Panel (b): KTa₀.₈₂Nb₀.₁₈O₃, room-temperature ML-estimated coefficient of linear thermal expansion 4.9 10⁻⁶/K.